A fitted model's guesses (not first-principles results).

With ML-r²SCAN, we obtain for Na3VO4 (sodium orthovanadate) [P21] an Eb (electron polaron) of 363 meV.
Calculations on Dy7Nb7ReSbO33 [Cm] (at 300 K) with ML-r²SCAN yield a lattice thermal conductivity κL of 1.98 W/(m·K).
Calculations on AgGeNd3O7 [P63] with ML-r²SCAN shifted to the HSE06 gap yield a RI at 589 nm (polarization ⊥ c) of 2.10.
Calculations on C9H14ClNO4 [P-1] with ML-r²SCAN+rVV10 shifted to the HSE06 gap yield a birefringence Δn at long wavelengths of 0.247.
With ML-r²SCAN+rVV10, we obtain for Ba2Se4Si [Ama2] (calculated at 300 K) a volumetric heat capacity at constant volume of 1.24 MJ/(m³ K).
Calculations on Ag3PuF7 [Cm] with ML-HSE06 yield a Δn of 0.064.
Calculations on ScHfInGa intermetallic [P4mm] with ML-r²SCAN yield a lowest Drude plasma frequency of 3.00 eV.
With ML-r²SCAN+U, we obtain for the calcium nickel ruthenium oxide CaNi2RuO6 [R3] a vibrational Helmholtz free energy at 100 K of 64.0 meV per atom.